crystal	space group	theory	lowest plasma frequency ωp [eV]
rhombohedral Co3MgGe	R-3m	ML-DFT-r2SCAN	2.53
orthorhombic Pd2In3Ag2B4	Fmmm	ML-DFT-r2SCAN	3.37
orthorhombic RuNiFeV	Pmmm	ML-DFT-r2SCAN	4.57
orthorhombic CuNi3	Pnma	ML-DFT-r2SCAN	4.84
orthorhombic Sn3IrLa4	Pmm2	ML-DFT-r2SCAN	1.45
Sc5Cu5Si2Pd8	P-3m1	ML-DFT-r2SCAN	2.57
Ba2Sr2Pd3	C2/m	ML-DFT-r2SCAN	1.91
hexagonal RhTi4C2S	P-6m2	ML-DFT-r2SCAN	1.96